Estimates, from a fitted model

# ML-estimated coefficient of linear thermal expansion [10⁻⁶ K⁻¹]; ML-estimated Debye temperature [kelvins]; ML-estimated bulk modulus [GPa]; ML-estimated heat of formation [eV/atom]; ML-estimated thermal conductivity k [W m⁻¹ K⁻¹]
ZrGa0.0468C0.8883 7.1 657 205 -1.02 23.3
Sb1.95Bi0.05O3 13.3 261 32.2 -1.44 1.78
Fe7Mg3O13Cl 9.1 556 155 -2.04 7.1
Nb4HfN5 7.6 503 303 -1.36 31.4
Sr3Al2Si3Se12 13.9 240 38.9 -1.29 0.93
FeGe4La2Si2 13.9 315 90 -0.58 7.4
Pb0.5Ca0.001C1.499O3 23.8 268 36.8 -1.33 1.64
Ni2InC 12.3 316 150 -0.01 25.4
SiNi2S4 13.4 388 86 -0.63 3.10
Al1.977Fe0.0263Ga0.0017Si0.995O5 7.0 838 174 -3.36 8.8
Zn2ZrO4 8.6 479 160 -2.67 4.20
cubic La3Br (Pm-3m, #221) 13.7 167 37.6 -0.88 10.4
BiV0.97Mg0.03O3 10.0 362 131 -1.97 2.19
Ce0.5Ho0.5 8.4 142 29.3 -0.06 9.8
Ca0.97Ba0.03S 13.6 424 63 -2.48 10.4
VB12 6.6 1108 228 -0.17 38.6
Rb3Sr3Er3CrO12 12.0 344 81 -2.97 1.33
MoRu5.6Fe1.4 8.0 485 285 -0.01 28.5
RbFe3Se8O21 16.1 284 37.2 -1.16 2.24
Na2SnSe3 24.2 177 21.6 -0.91 0.97
monoclinic KEu(SO4)2 (C2/c, #15) 14.9 336 53 -2.25 3.22
Zr2In 9.7 298 97 -0.39 14.9
CaWSe4 14.8 171 36.8 -0.86 1.53
Be2SeS 7.0 533 98 -1.08 43.1